formula	space group	case	functional	result
Y2PdSi6	Amm2	-	ML-r2SCAN meta-GGA	lowest volume plasmon energy E<sub>p</sub> 16.6 eV
Ca<sub>3</sub>MgBi<sub>2</sub>I<sub>2</sub>	Cc, monoclinic	-	ML-r²SCAN shifted to the HSE06 gap	refractive index extrapolated to infinite wavelength 2.74
K2PdF6	P-3m1	at 300 K	ML-r2SCAN meta-GGA	Λ<sub>median</sub> of heat-carrying phonons 4.3 nm
ScAl<sub>3</sub>Si<sub>3</sub>	R-3, rhombohedral	-	ML-r2SCAN meta-GGA	R at the reflectance dip 47.4 %
PdPt<sub>4</sub>Zn<sub>5</sub>	P4/mmm, tetragonal	-	ML-r2SCAN meta-GGA	absorption cross section per unit volume of a small sphere in water from 400 to 700 nm 21.4 μm²/μm³
Rb<sub>3</sub>AlO<sub>3</sub>	P-1, triclinic	-	ML-r2SCAN meta-GGA	electron density-of-states effective mass 0.43 m_0
Ta<sub>2</sub>Nb<sub>3</sub>B<sub>6</sub>	Cmmm, orthorhombic	-	ML-r2SCAN meta-GGA	mean interband ε″ (800–2500 nm) 36.9
Cs6Au2I3Br	C2/m	-	ML-r²SCAN+rVV10	formation energy with SOC -1.28 eV atom⁻¹